Rough figures, taken from calculations and perturbed at random.

Note that the approximate DFT-r2SCAN metastable (+/0) CTL above the VBM for a H–B defect pair (Hᵢ–B_Al) in aluminum nitride is about 3.5 eV.
For the metastable (−/2−) CTL above the VBM for a vacancy of In next to interstitial H in bixbyite In2O3 (Ia-3), the approximate DFT-HSE06 value is 1.54 eV.
Note that the approximate DFT-r2SCAN metastable (+/0) CTL above the VBM for a N–C defect pair (N_O–C_O) in m-zirconium dioxide (remark: a level of C_O–N_O may be missing) is about 3.1 eV.
For Zn on Ga's site next to a vacancy of Sb in zinc-blende GaSb (F-43m) (remark: the host may rearrange around Zn_Ga–v_Sb(-2)), approximate DFT-HSE06 gives the metastable (−/2−) CTL above the VBM as 0.2 eV.
The approximate PBE0 value of the metastable (+/0) CTL above the VBM for a C–C defect pair (C_O–C_O) in ordered Hf₀.₅Zr₀.₅O₂ (No. 7, compositionally ordered alloy) (remark: a level of C_O–C_O may be missing) is about 4.24 eV.
The metastable acceptor ionization energy (0/−) for F on O's site next to Y on Hf's site in HfO2 (Pca21), according to approximate DFT-r2SCAN, is about 5.16 eV.
Modelling an Y–Al defect pair (Y_Zr–Al_Zr) in monoclinic zirconium dioxide (remark: the host may rearrange around Al_Zr–Y_Zr(0)) with approximate DFT-HSE06, one finds that the metastable acceptor ionization energy (0/−) is about 2.2 eV.
Within approximate DFT-r2SCAN, the metastable (2+/+) CTL above the VBM for a N–In defect pair (N_O–In_Sn) in tetragonal rutile tin dioxide comes to about 0.8 eV.
The metastable (+/0) CTL above the VBM that approximate DFT-HSE06 assigns to a Sn–O defect pair (Sn_In–O_P) in indium phosphide is -0.1 eV.
Estimated metastable acceptor ionization energy (0/−) for an As vacancy defect in aluminum arsenide (approximate DFT-r2SCAN): about 1.1 eV.
Applied to Si on La's site next to interstitial O in hexagonal La2O3 (P-3m1), approximate DFT-r2SCAN gives the metastable acceptor ionization energy (0/−) as about 0.8 eV.
Estimated metastable (3+/2+) CTL above the VBM for a S–F defect pair (S_N–F_N) in gallium nitride (approximate DFT-r2SCAN): 1.25 eV.
The metastable (−/2−) CTL above the VBM for a H–Si defect pair (Hᵢ–Si_As) in cubic boron arsenide, according to approximate DFT-HSE06, is 1.79 eV.
Note on a Zr–C defect pair (Zr_In–C_O) in c-indium(III) oxide (remark: C_O–Zr_In(+2) has rearranged away from the named sites): metastable (3+/2+) CTL above the VBM with approximate DFT-HSE06 is about 2.06 eV.
Modelling a La–C defect pair (La_Zr–C_O) in ordered Hf₀.₅Zr₀.₅O₂ (No. 7, compositionally ordered alloy) with approximate DFT-r2SCAN, one finds that the metastable (2−/3−) CTL above the VBM is about 3.30 eV.
In the approximate DFT-HSE06 description of a Ti–C defect pair (Ti_Al–C_N) in aluminum nitride, the metastable (3+/2+) CTL above the VBM is -0.4 eV.
Turning to a Ta–Ba defect pair (Ta_Hf–Ba_Hf) in monoclinic hafnia (No. 14), the approximate DFT-HSE06 metastable acceptor ionization energy (0/−) amounts to 0.65 eV.
